ML estimates for known or invented materials.

ML-RPBE run on CrRh3S4 (space group P-43m), (100) slab finished: RPBE-calculated hydrogen adsorption energy ΔE_H* = -0.01 eV
ML-r2SCAN run on Ti12Ge34As20Se34 glass (at.%) (remark: a learned potential made the glass) finished: dielectric constant κ (static) = 19.4